Read every value below as a machine-learned estimate of what the stated method would give, not as a calculation or measurement. Some random noise has been added.

For the impurity-modified work of separation for ThO2(111) (fluorite structure) covered first with 5.5 atoms/nm² of Ti and then with Rh(001) (remark: not checked against measurements), the ML-predicted r²SCAN value is about 1.4 J/m².
The ML-predicted r²SCAN prediction for the interface segregation energy (lowest-energy interface site minus semiconductor bulk site) of one Co atom in an interstitial position where TaIr3 (relaxed from COD 1538001) meets Si(110) (remark: an idealized interface) is -1.60 eV.
If you need the relaxed separation energy per unit area for Co(0001) on Si2N2O(110) (sinoite structure) with F at an areal density of 7.9 nm^-2 between them (remark: not checked against measurements), ML-predicted r²SCAN gives about 1.1 J/m².
In the ML-predicted r²SCAN+rVV10 description of TiSi-ended Ti5Si3(0001) (Mn5Si3 structure) coated with Cu(111), with C at 12.5 atoms per nm² at the boundary (remark: this method has passed no lab check, and failed one on pairs that react), the relaxed separation work is 2.6 J/m².
For a single vanadium interstitial located at the Si(001)/Pb boundary (remark: an idealized interface), the best-site segregation energy at the ML-predicted r²SCAN level of theory is -0.9 eV.
The ML-predicted r²SCAN number for the best-site segregation energy (interface minus semiconductor interior) of Ta at an interstitial site at an interface site in the Au/Si(110) stack (remark: an idealized interface) is -2.5 eV.
